Approximate values from a learned model for known or invented materials

CuSbTe2 (copper antimony ditelluride) in Pnma, orthorhombic, Sb_i, growth conditions most conducive to defect formation | ML-r2SCAN+rVV10 with HSE06 band edges (remark: further charges may be stable) | defect formation energy with EF halfway between the VBM and CBM 1.91 eV